## TlAlF6 [Fm-3m]
ML-r2SCAN results
remark: without LO-TO splitting
ω_max(Γ): 675 cm^-1

## Sm3Ag3Sb4 [I-43d]
ML-r²SCAN+rVV10 results
remark: without LO-TO splitting
ω_max(Γ): 169 cm^-1

## Fr2AgGa3F12 [R-3m]
ML-r2SCAN results
remark: without LO-TO splitting
ω_max(Γ): 600 cm^-1

## Zn2MnSn [Fm-3m]
ML-r2SCAN results
remark: without LO-TO splitting
ω_max(Γ): 184 cm^-1

## Ag3PtCl7 [Cm]
ML-r2SCAN results
remark: without LO-TO splitting
ω_max(Γ): 338 cm^-1

## sodium pertechnetate [P-1]
ML-r²SCANh results
remark: without LO-TO splitting
ω_max(Γ): 994 cm^-1

## ZnPa2O6 [P42212]
ML-r²SCANh results
remark: without LO-TO splitting
ω_max(Γ): 744 cm^-1

## Sr2HfTcO6 [Fm-3m]
ML-r²SCAN0 results
remark: without LO-TO splitting
ω_max(Γ): 867 cm^-1

## SrLi2RuF8 [P-1]
ML-r2SCAN results
remark: without LO-TO splitting
ω_max(Γ): 638 cm^-1

## ZnSiP2 [Pna21]
ML-r2SCAN results
remark: without LO-TO splitting
ω_max(Γ): 499 cm^-1

## PuZr3Ni8Ge8 [I4/mmm]
ML-r2SCAN results
remark: without LO-TO splitting
ω_max(Γ): 294 cm^-1

## Cs4Sr4TlCr3O12 [P3]
ML-r²SCAN0 results
remark: without LO-TO splitting
ω_max(Γ): 766 cm^-1

## Pb5Nd8Mg4O21 [I4/m]
ML-r²SCAN+U results
remark: without LO-TO splitting
ω_max(Γ): 628 cm^-1

## CaTi2SnO6 [I4mm]
ML-r²SCAN+U results
remark: without LO-TO splitting
ω_max(Γ): 810 cm^-1

## Hf7V3C9 [Pcca]
ML-r2SCAN results
remark: without LO-TO splitting
ω_max(Γ): 778 cm^-1

## SrSe2 [C2/c]
ML-r²SCAN+rVV10 results
remark: without LO-TO splitting
ω_max(Γ): 210 cm^-1

## Y2Hf3O9 [P21/m]
ML-r²SCANh results
remark: without LO-TO splitting
ω_max(Γ): 795 cm^-1

## K6Sb2Mo2Pd9S20 [Cm]
ML-r²SCAN+rVV10 results
remark: without LO-TO splitting
ω_max(Γ): 440 cm^-1

## hafnium germanate [I-4m2]
ML-r2SCAN results
remark: without LO-TO splitting
ω_max(Γ): 807 cm^-1

## NiY2Se4 [P1]
ML-r²SCAN+rVV10 results
remark: without LO-TO splitting
ω_max(Γ): 246 cm^-1

## Au4Be3 [Im-3m]
ML-r2SCAN results
remark: without LO-TO splitting
ω_max(Γ): 470 cm^-1

## CaGa4O7 [P63/m]
ML-r2SCAN results
remark: without LO-TO splitting
ω_max(Γ): 806 cm^-1

## LiTa24AgO24 [P-62m]
ML-r2SCAN results
remark: without LO-TO splitting
ω_max(Γ): 696 cm^-1

## CaRb2MgF6 [P21/c]
ML-r2SCAN results
remark: without LO-TO splitting
ω_max(Γ): 507 cm^-1